formula & space group & method & effective hole mass [mₑ] \\
\hline
NH$_4$MoO$_3$(IO$_3$) & Pna2$_1$, No. 33 & ML-r2SCAN+U & 6 \\